Neural-network predictions (not first-principles results):

ML-r²SCAN run on calcium tin oxide (Ca3SnO) (space group Pm-3m) finished: orientation-averaged linear expansion coefficient α(300 K) = 14.9 ppm/K